Surrogate-model predictions for real and hypothetical materials (not calculations):

[ML-r²SCAN+rVV10] MgIn2WSeS5 (P21/m): average linear thermal expansion coefficient at 300 K = 10.3 10⁻⁶/K
[ML-r²SCAN+rVV10] hexagonal NH4In(S2O4)2·2H2O (P6222, hexagonal) (remark: without LO-TO splitting): ω_max(Γ) = 3590 cm^-1
[ML-HSE06 + SOC] AlxGa1−xAs (x = 0.25)/In0.1875Ga0.8125As0.1875P0.8125 interface, (001) orientation, at the in-plane lattice constant of Si0.375Ge0.625 (remark: this method failed a lab check): CBM of the second layer relative to the first layer = 0.05 eV
[ML-DFT-r2SCAN] monoclinic Na3Li3Co2Br6F6 (P21/c, monoclinic), (001) surface: specific surface energy = 0.18 J/m²
[ML-DFT-PBEsol] LaZn8ReIr8 (P3m1): K0 = 202 GPa
[ML-DFT-HSE06] cubic Ca3SnO (Pm-3m, cubic), Ca interstitial (Ca_i) (remark: further charges may be stable): E(0/+1) - E_VBM = 0.38 eV
[ML-r²SCAN+U and HSE06] NaNiF3 (P63/mmc): ion-clamped dielectric constant = 2.14
[ML-r²SCAN+rVV10] Mg(0001) on YAlO3(001) (orthorhombic perovskite structure) (remark: this method failed a lab check): ideal work of separation (W_sep) = 1.08 J/m²
[ML-r²SCAN+rVV10] orthorhombic Cs3PdBi2 (Ibam, orthorhombic): K0 = 13.7 GPa
[ML-DFT-r2SCAN] Cu4Ag3AuO4F6 (I4/mmm): electron effective mass m* = 2.10 m₀
[ML-DFT-r2SCAN] Ru3Rh/a-ZrO2, with 4.5 O/nm² at the interface (remark: a learned potential made the glass): work of adhesion Wad for rigid separation = 2.16 J/m²
[ML-DFT-HSE06] amorphous SiTaLaOxNy (Si:Ta:La = 72:23:5, O:N = 77:23) (remark: a learned potential made the glass): estimated band gap (tail states included) = 3.64 eV
[an ML model of the study of a defect (r²SCAN, against HSE06's band edges)] monoclinic AgPtHgAsSe4 (P2, monoclinic), O-for-Se substitution (O_Se) (remark: further charges may be stable): defect formation enthalpy at mid-gap EF under the growth conditions most favourable to the defect = 1.05 eV
[ML-r²SCAN+rVV10] amorphous BZrNbOxNy (B:Zr:Nb = 72:21:7, O:N = 78:22) (remark: a learned potential made the glass): elastic modulus (E) = 79 GPa
[ML-DFT-HSE06] Sr6CeO8 (Fm-3m) (remark: without LO-TO splitting): ω_max(Γ) = 526 cm^-1
[ML-DFT-r2SCAN] monoclinic Na3CeU2Se6 (C2/m, monoclinic): ΔEf = -1.72 eV per atom
[ML-DFT-r2SCAN] orthorhombic WMoAlB2 (Cmcm, orthorhombic): shear modulus = 163 GPa
[ML-HSE06 + SOC] Cd0.75Mg0.25S0.875Se0.125/InxAl1−xAs (x = 0.5625) interface, (110) orientation, at the in-plane lattice constant of InP (remark: this method failed a lab check): VBM of the first layer relative to the second layer = -1.36 eV
[ML-DFT-r2SCAN] Co3Mn/a-HfO2 (remark: a learned potential made the glass; this method failed a lab check): effective work function = 4.22 eV
[ML-r²SCAN+D3] amorphous As25S6Sb9Se60 (remark: a learned potential made the glass): formation energy per atom = -0.04 eV per atom
[ML-DFT-r2SCAN] crystalline Hf3VN4/a-ZrO2, with 2 O/nm² at the interface (remark: a learned potential made the glass; this method failed a lab check): effective work function = 3.64 eV
[ML-HSE06 with spin-orbit coupling where it matters, over all directions] Ac2SnCl2 (P-3m1): electron effective mass m* = 0.35 m₀
[ML-r²SCAN on a learned potential's paths] monoclinic Ba6ZnIn3 (P21/m, monoclinic), Zn diffusion via vacancies, path: the easiest: migration barrier = 1.19 eV
[ML-DFT-r2SCAN] rhombohedral Sr4ZrO6 (R-3c, rhombohedral): mh* = 3.7 m₀
[ML-DFT-r2SCAN] rhombohedral GeSb (R-3m, rhombohedral): estimated E_gap = 0.00 eV
[ML-DFT-r2SCAN] film of dizirconium silicide on aluminum arsenide (110): areal energy density of the interface = 0.77 J/m²
[ML-r²SCAN+rVV10] Hf(0001) on MoSi2(110) (molybdenum disilicide structure) (remark: this method failed a lab check): ideal work of separation (W_sep) = 4.36 J/m²
[ML-r²SCAN with HSE06's shift] amorphous Hf0.6Ti0.17Zr0.13Sc0.1O1.95 (remark: a learned potential made the glass; this method failed a lab check): estimated Tauc band gap = 4.39 eV
[ML-DFT-PBEsol] TbWC2 (Pnma), (102) surface: workfunction = 3.29 eV
[ML-r²SCAN+rVV10] amorphous Si83B17 oxynitride with 35% N (remark: a learned potential made the glass): elastic modulus (E) = 110 GPa
[ML-r²SCAN+rVV10] amorphous Sb19Ge28As18Se35 (remark: a learned potential made the glass): elastic modulus (E) = 29.4 GPa
[an ML model of a learned potential] amorphous Si0.91Sr0.06Sc0.03O1.925: density = 2.36 g/cm3